| crystal | symmetry | system | theory | remark | result |
|---|---|---|---|---|---|
| Mg(0001)/Pb-terminated tetragonal perovskite-structured PbTiO₃(100) | - | - | ML-r2SCAN+rVV10 with HSE06 band edges | - | electron barrier 0.8 eV |
| Cu₂WS₇ (10-1) | P2₁, monoclinic | - | ML-r2SCAN+D4 | - | ionization energy 5.5 eV |
| RbBaTiTaO6 | R3m | - | ML-r²SCAN | - | static dielectric constant 53 |
| W₂B on top of Ge(001) | - | - | ML-r²SCAN | - | interface energy 2.0 J/m² |
| ZrSi | P213 | (201) surface | ML-r²SCAN | - | surface energy 1.6 J/m2 |
| amorphous Zn91Zr9 oxide | - | - | ML-r2SCAN with HSE06's shift | a learned potential made the glass; this method failed a lab check | predicted Tauc gap 2.5 eV |
| ZrRu₂ on top of Si(110) | - | - | ML-r2SCAN with HSE06 band edges | this method failed a lab check | electron barrier 0.4 eV |
| amorphous zirconium lanthanum oxide (La/(Zr+La) = 0.22) | - | - | ML-r2SCAN+rVV10 | a learned potential made the glass | density 5.7 g/cm³ |
| V4Mo3Rh | Pmmm | - | ML-r²SCAN | - | formation energy -0.2 eV/atom |
| amorphous Ca64Al36 oxide | - | - | ML-r2SCAN+rVV10 | a learned potential made the glass | formation energy -3.2 eV/atom |
| a-Ho₀.₆Sn₀.₄O₁.₇/4H-SiC interface | - | - | ML-r2SCAN with hybrid band edges | a learned potential made the glass; this method failed a lab check; 4f levels left out | electron barrier -0.9 eV |
| a-Si-Al-O-N (cation ratio Si:Al = 96:4, N/(N+O) = 0.76) | - | - | ML-r2SCAN+rVV10 | a learned potential made the glass | Young's modulus 219 GPa |
| Pt(111)/single-layer GaS junction | - | - | ML-r2SCAN+rVV10 | - | unrelaxed work of separation 0.8 J/m² |
| Li₃AtBr₂ (100) | Cc, monoclinic | - | ML-r2SCAN+rVV10 | - | ionization energy 6.5 eV |
| amorphous Co–B–P alloy (62 at.% Co, 22 at.% B and 16 at.% P) | - | - | ML-r²SCAN | a learned potential made the glass | density 7.5 g/cm³ |
| Sr₂SnO₄ | Cmce, orthorhombic | - | ML-r²SCAN | - | electronic permittivity 3.6 |